Machine-learned estimates follow: all values approximate what the named method would give, and none is a calculation or measurement. Some random noise has been added.

Our surrogate HSE06 estimate of the binding energy of the complex (neutral pair from neutral constituents, > 0 is attractive) for a zinc–manganese defect pair (Zn$_{\mathrm{i}}$–Mn$_{\mathrm{Ge}}$) in diamond-cubic Ge (Fd$\bar{3}$m, #227) is about 2.4 eV.
System: a palladium–yttrium defect pair (Pd_i–Y_Hf) in o-HfO2 (Pca21, No. 29); functional: surrogate HSE06; binding energy (positive if they attract) (between neutral defects): 5.4 eV.
For a system consisting of Re replacing Hf neighboring N replacing O in monoclinic HfO2, the surrogate HSE06 binding energy (positive if they attract) (between neutral defects) is about 2.2 eV.
For the silver (001)-on-tantalum nitride (10-10) (tungsten carbide type) interface carrying 0.27 ML of C (remark: this method has passed no lab check, and failed one on pairs that react), surrogate r2SCAN+rVV10 gives the relaxed separation work as 1.9 J m⁻².
For the binding energy E_b (energy released on pairing) for neutral pair from neutral constituents of P on Si's site next to Zn on Si's site in beta-Si3N4 (P63/m), surrogate HSE06 yields 5.2 eV.
Checked the surrogate HSE06 binding energy of the complex (neutral defects, positive = bound) for a Ta interstitial neighboring a Mn interstitial in zincblende SiGe (atomically ordered alloy) and got 0.9 eV.
For the pair dissociation energy (energy needed to split the neutral pair into isolated neutral defects) for the 1NN complex of a single Bi atom replacing W with the V_W defect in 1L-WSe2, the surrogate HSE06 value is 1.03 eV.
[surrogate r2SCAN] The relaxed separation work (lower of the values for leaving the impurity on the film or on the substrate) for a film of antimony (0001) on Re-terminated rhenium diboride-structured rhenium diboride (0001) with 6.0e14 C atoms per square centimetre at the interface (remark: not checked against measurements) is 1.1 J m⁻².
For the relaxed separation work for lithium (110) on wurtzite-structured aluminum nitride (11-20) with 9.4 atoms/nm² of Cl where the two meet (remark: not checked against measurements), the surrogate r2SCAN value is 1.45 J m⁻².
The surrogate HSE06 association energy for neutral defects (isolated defects minus complex) for a vacancy of Al next to interstitial Ni in wurtzite AlN (P63mc) is 8.6 eV.
The surrogate HSE06 prediction for the trap binding energy (last interstitial only, all species neutral, positive if trapped) of the complex formed when the Au interstitial joins a monovacancy with one In substituted in its first shell in Si-I is 4.7 eV.
For an extra Al atom between lattice sites located at the germanium (100)/La5Si3 (relaxed from COD 1531377) boundary (remark: an idealized interface), the solute segregation energy (energy with the dopant at its preferred interface site less that with it in the semiconductor) expected from surrogate r2SCAN is -3.63 eV.
Turning to the first-neighbour pair formed by As substituting for Mo and an added Zn atom on top of the layer in 1L-MoSe2, the surrogate HSE06 binding energy (cost of moving the two defects far apart, all species neutral) amounts to 2.91 eV.
The surrogate HSE06 result for the E_bind (neutral pair from neutral constituents, > 0 is attractive) of the (Cr_{Ti} + Au_{i}) complex in anatase TiO2 (I4_1/amd, tetragonal) is 0.6 eV.
For the separation energy per unit area (after relaxation, impurity kept on the side that minimizes the energy) for lithium (110) on silicon nitride (0001) (α-silicon nitride type) with 3.9e14 atoms/cm² of H where the two meet (remark: this method failed its lab check), the surrogate r2SCAN+rVV10 value is 1.71 J m⁻².
If you need the interfacial work of separation for the interface between cerium (001) and Zr-terminated aluminium diboride-structured zirconium diboride (0001) containing Mn impurities at 4.8e14 cm⁻² (remark: this method has passed no lab check, and failed one on pairs that react), surrogate r2SCAN+rVV10 gives 3.34 J m⁻².
As for a complex of P at a substitutional site and a vanadium interstitial defect in Ge, the binding energy for neutral defects (energy cost of separating the pair) with surrogate HSE06 comes out at 0.53 eV.
